Output of a DFT surrogate (not first-principles results)

ML-r2SCAN+rVV10 run on a-Nb₆₂N₂₂Fe₁₆ (density 2.727 g/cm³) (remark: a learned potential made the glass) finished: Young's modulus (Y) = 216 GPa
ML-r2SCAN+rVV10 with HSE06 band edges run on cubic ZnGa₂O₄ (111) grown on fluorite CaF₂ (111) finished: VBO (ZnGa₂O₄ relative to CaF₂) = 3.19 eV